A machine-learned model estimated all of the following values to approximate the stated functional; they are not calculations or measurements. Some random noise has been added.

Based on surrogate HSE06, the neutral-pair binding energy (positive when the pair is more stable than its separate neutral parts) for substitutional Sc on the Si site and the Au_Si substitutional defect side by side in silicon is estimated at 1.17 eV.
Note on the Ag(111)/Al-ended 211 MAX-type Ti2AlC(0001) boundary decorated with 9.3 C atoms per square nanometre (remark: not checked against measurements): relaxed separation energy per unit area with surrogate r2SCAN is 0.8 J/m².
[surrogate r2SCAN+rVV10] The relaxed separation work (lower of the values for leaving the impurity on the film or on the substrate) for Mo-ended CuAl2-type Mo2B(001) covered first with N at 8.2 atoms per nm² and then with Mo(110) (remark: this method has passed no lab check, and failed one on pairs that react) is 4.3 J/m².
Modelling Sb substituting for In as a nearest neighbour of the Cu-on-In substitution in bixbyite In2O3 (remark: all defects neutral) with surrogate HSE06, one finds that the binding energy is about 2.4 eV.
